Estimates, from a fitted model

Each compound, then its ML-estimated formation enthalpy [eV/atom]
Tl3AgSe2 | -0.32
Sb8O15 | -1.57
Hf0.3Zr0.7N0.94 | -1.95
SiTe | -0.15
Na2Zr6O13 | -3.52
AlCrCoW | -0.17
Cs2Ga3HgBr13 | -1.25
CaAl12Se19 | -1.20
Al3La5 [P63/mcm] | -0.39
K3La4F15 | -4.11
RhBr3 | -0.59
La3I3N4 | -1.53
LaGaAs4 | -0.69
Sc5Al3 | -0.48
CoSbO4 [Cmcm] | -1.45
Lu3V5O12 | -3.09
TlCdI3 | -0.69
Gd4As3 | -1.45
Mn7Si2 | -0.24
NaGeO3 | -1.91
EuSeF | -2.96
AgHCl2 | -0.65
Br6Ca3Cl12Fe2Hf2 | -1.94
CsNaO | -1.33
LiVH2O4 | -1.89
ReGeO4 | -1.74
RbIO2 | -1.08
La2P2O2 | -2.59
In2As | -0.13
Fe2.41Al0.342Sc0.018O4 [Fd-3m] | -1.93
LiNO2 | -1.00
Ce6Zr23 | -0.05